# Surrogate-model predictions for real and hypothetical materials (not simulated directly)

When a Fm-3m tantalum nitride (100)/R-3m barium hexafluorotitanate (11-20) Schottky contact is calculated with ML-r²SCAN+rVV10 with HSE06 band edges (remark: this method failed a lab check), the Schottky barrier height for electrons is 0.49 eV.

We ran ML-r²SCAN+rVV10 with HSE06 band edges on a Cmcm titanium disilicide (010)/R-3m cesium dichloroiodide (01-12) Schottky contact, fit 2 (remark: this method failed a lab check) and found that its Schottky barrier height for electrons is 1.75 eV.